# Output of a DFT surrogate for possibly hypothetical materials (not first-principles results)

Within ML-r²SCAN+rVV10 with HSE06 band edges, ThNiSn(110) deposited on cubic GeTe(100) is found to have a valence-band edge of ThNiSn above that of GeTe of -0.35 eV.
ordered Mg0.5Zn0.375Hg0.125Se in Cc was studied in ML-r2SCAN, where its electronic dielectric permittivity ε_el (r2SCAN meta-GGA) equals 5.51.
Within ML-HSE06 + spin-orbit coupling, Al0.875Ga0.125As/In0.0625Al0.9375As0.1875P0.8125 on GaAs(001) (remark: this method failed a lab check) is found to have a conduction-band edge of In0.0625Al0.9375As0.1875P0.8125 above that of Al0.875Ga0.125As of -0.38 eV.
Within ML-r²SCAN with HSE06's shift, amorphous Y10Sb6S84 (remark: a learned potential made the glass; this method failed a lab check) is found to have a predicted optical band gap (Tauc) of 2.10 eV.
Within ML-r²SCAN+rVV10, Fm-3m Rh(100) on R-3c Al2O3(01-12) (remark: this method failed a lab check) is found to have an interfacial work of separation of 1.74 J/m^2.
Within ML-r²SCAN+rVV10, a-Al-P-O-N (cation ratio Al:P = 53:47, N/(N+O) = 0.31) (remark: a learned potential made the glass) is found to have an E of 136 GPa.
Within ML-r2SCAN, SrCaYbSbO6 in P-1 is found to have a predicted bandgap energy of 0.85 eV.
Within ML-r²SCAN+rVV10 with HSE06 band edges, Ni(111) on NaTaO3(010) (orthorhombic perovskite structure) is found to have an n-type barrier height of 0.51 eV.